Estimates from a network trained on simulations for possibly hypothetical materials.

Q: What does ML-DFT-PBEsol give for Y3V24Fe4P8 (space group I4/mmm)?
A: The electron-phonon resistivity at 300 K is 90 μΩ cm.

Q: What does ML-DFT-PBEsol give for ScCoWSi3 (space group I4/mmm)?
A: The electron-phonon resistivity at 300 K is 48 μΩ cm.

Q: What does ML-DFT-PBEsol give for CuPt₃C₈ (space group P3, trigonal)?
A: The electron-phonon resistivity at 300 K is 14.5 μΩ cm.

Task: estimate the ML-DFT-PBEsol result for Y₆Al₈P₆S₇N (space group P3m1, trigonal).
Answer: electron-phonon resistivity at 300 K 34.7 μΩ cm

Q: What does ML-DFT-PBEsol give for Hf₂ZrC₃ (space group P-3m1, trigonal)?
A: The electron-phonon resistivity at 300 K is 12.9 μΩ cm.

Task: estimate the ML-PBEsol+SOC result for Nb₂PdS₆ (space group C2/m, monoclinic).
Answer: electron-phonon resistivity at 300 K 80 μΩ cm

Q: What does ML-DFT (r2SCAN) give for SrPd₂Ni₂ (space group P4/nmm, tetragonal)?
A: The electron-phonon resistivity at 300 K is 21.4 μΩ cm.

Q: What does ML-DFT (r2SCAN) give for Y₉Ni₃Ru₂Pt (space group P-62m, hexagonal)?
A: The electron-phonon resistivity at 300 K is 104 μΩ cm.

Task: estimate the ML-DFT (r2SCAN) result for LaPtZn₂ (space group Cmcm, orthorhombic).
Answer: electron-phonon resistivity at 300 K 42.7 μΩ cm

Task: estimate the ML-DFT (r2SCAN) result for Ca2Zn3 (space group Immm).
Answer: electron-phonon resistivity at 300 K 20.7 μΩ cm

Task: estimate the ML-DFT (r2SCAN) result for Ho₃Ti₆Sn₅ (space group Immm, orthorhombic).
Answer: electron-phonon resistivity at 300 K 138 μΩ cm

Q: What does ML-DFT-PBEsol give for La₅Sn₂ (space group C2/c, monoclinic)?
A: The electron-phonon resistivity at 300 K is 266 μΩ cm.

Task: estimate the ML-DFT (r2SCAN) result for ScZr4Zn5 (space group P4/mmm).
Answer: electron-phonon resistivity at 300 K 50 μΩ cm

Task: estimate the ML-PBEsol+SOC result for Hf₅Sn₃N (space group P6₃/mcm, hexagonal).
Answer: electron-phonon resistivity at 300 K 80 μΩ cm

Q: What does ML-DFT-PBEsol give for PbLa₃Te₆ (space group C2/m, monoclinic)?
A: The electron-phonon resistivity at 300 K is 95 μΩ cm.

Q: What does ML-DFT (r2SCAN) give for Sc₈Ga₁₆B₉N₃ (space group Pm, monoclinic)?
A: The electron-phonon resistivity at 300 K is 33.4 μΩ cm.